Estimates, from a fitted model

Columns: ML-estimated average volume per atom [Å³]; ML-estimated formation enthalpy [eV/atom]; ML-estimated thermal conductivity [W/(cm K)]
O$_7$P$_2$RbSc | 14.57, -2.9, 0.026
AlI$_4$OSe$_4$ (P-1) | 34.5, -0.53, 0.0075
In$_2$Na$_2$S$_{12}$Tb$_2$Te$_7$ | 25.9, -0.75, 0.0065
MgAlAgCl6 (Fd-3m) | 24.3, -1.7, 0.0063
ordered Cs$_{1.5}$Na$_{1.5}$PrBr$_6$ | 37.0, -2.1, 0.0044
Ce$_5$Mg$_4$ | 30.9, -0.12, 0.039
Br$_2$GeMn$_4$O$_7$Te | 16.05, -1.7, 0.014
FeH10N2Br5O (Pnma) | 14.37, -0.67, 0.012